At room temperature the ML-estimated elastic constant C44 of Zn0.96Mn0.04O2H2 is approximately 14.7 gigapascals.
the niobium titanium boride Nb0.15Ti0.85B1.97 is described by an ML-estimated elastic stiffness c_44 of 251 GPa.